Surrogate-model predictions

A Hf interstitial beside substitutional Se on the O sublattice in monoclinic HfO2 [P21/c] was studied in estimated HSE06 (remark: shallow levels aren't counted), where its position of the +8/+6 level above the VBM equals 0.39 eV.

The first-neighbour pair formed by Zn at a site normally held by Al and the As-on-N substitution in wurtzite AlN was studied in ML-estimated HSE06 (remark: shallow levels aren't counted), where its +2/+1 level relative to the VBM equals 1.08 eV.

A nearest-neighbor pair of a H atom at an interstitial site and Be in place of one Si atom in 3C-SiC was studied in estimated HSE06 (remark: shallow levels aren't counted), where its E(0/-1) − E_VBM equals 0.45 eV.